Estimated by a model fitted to DFT

VN(100)/PtGe2(101) interface / estimated r2SCAN+rVV10 / work of interfacial separation 1.38 J m⁻²
Fe(110)/Cr3C2(100) interface / estimated r2SCAN+rVV10 / work of interfacial separation 5.04 J m⁻²